Estimates from a network trained on simulations (not calculations)

Tl4La3CeS8 (R-3m); ML-r2SCANh; electronic dielectric constant: 5.7
monoclinic LiBa₃CeMgCd₄As₇ (Pm); ML-r²SCAN; elastic shear modulus: 29 GPa
Ta (110)/ML MoTe₂ contact; ML-r2SCAN+rVV10; rigid work of separation: 1.6 J/m²
tetragonal Si₂CoIn₈ (P4/mmm); ML-r²SCAN; elastic shear modulus: 19 GPa
orthorhombic HfGa₂S₆ (Fdd2), v_Ga defect, in the growth limit that most favours this defect; ML-r2SCAN+rVV10 with HSE06 band edges (remark: further charges may be stable); formation energy with the Fermi level at midgap: 1.4 eV
amorphous Se-Ge (11 at.% Ge, balance Se); an ML model of a learned potential; dens.: 4.0 g/cm³
cubic Ra₂Sn₂Sb₃O₁₂ (Pm-3m); ML-r2SCAN, quasi-harmonic to first order; direction-averaged linear expansion coefficient αL(300 K) computed with the r2SCAN functional: 10 ×10⁻⁶ K⁻¹
trigonal CsAlMo₂O₈ (P-3m1); ML-HSE06; electronic dielectric constant: 2.8
triclinic RuOCl₂ (P-1); ML-r2SCAN+rVV10; predicted band gap: 0.7 eV
amorphous Te-Ga (23 at.% Ga, balance Te); ML-r2SCAN+D3 (remark: a learned potential made the glass); formation energy per atom (ΔEf): -0.1 eV atom⁻¹
LaMoN3 (Ama2); ML-r²SCAN; predicted band gap: 1.4 eV
Bi₃Ni on a-HfO₂; ML-r²SCAN (remark: a learned potential made the glass); unrelaxed work of adhesion: 0.2 J/m²